According to ML-r2SCAN+rVV10, the germanium–lanthanum anti-site defect pair in monoclinic La6Ge2AsS3 [C2/m] (charge: 0) has a defect formation energy E_form of a closely spaced antisite pair of 7.56 eV.

At the ML-r2SCANh level, cubic ordered Mg1.5Zn1.5SO6 [Ia-3d] shows a static εr of 13.0.

At the ML-r2SCAN+rVV10 with HSE06 band edges level, the P4/nmm Bi2OS2(001)/R-3m LaCuO2(01-12) interface shows a valence band lineup (Bi2OS2 measured from LaCuO2) of 0.44 eV.

According to ML-r2SCAN with HSE06's shift, amorphous Ga41As29W23In7 oxide (remark: a learned potential made the glass; this method failed a lab check) has an estimated optical band gap (Tauc) of 4.31 eV.

At the ML-r²SCAN level, hexagonal InGe3N3 [P6_3mc] shows a plasma frequency of 2.57 eV.

At the ML-r²SCAN level, orthorhombic AlMgBa [Imma] shows a bulk modulus of 31.0 GPa.

According to ML-r²SCAN, the (100) surface of orthorhombic GaSi5 [Pmma] has an electron work function of 4.78 eV.

At the ML-r2SCAN+rVV10 level, the (110) surface of ZrNi3 [Pm-3m] shows an E_surf of 2.60 J/m2.

According to ML-RPBE, the (110) surface of MnNiC [Pmn21] has a H adsorption energy (RPBE) of -0.32 eV.

According to ML-r2SCAN, quasi-harmonic to first order, orthorhombic Ti4Lu2GeO12 [Pnma] has a direction-averaged linear expansion coefficient αL(300 K) computed with the r2SCAN functional of 7.1 ppm/°C.

At the ML-r²SCAN level, a film of Sc5Si3 on Si(001), with segregated B shows an areal energy density of the interface of 0.77 J/m2.

According to ML-r2SCAN+rVV10, GeO2(110) (rutile type) with a CuPd(110) overlayer (remark: this method failed a lab check) has an ideal work of separation of 1.31 J/m2.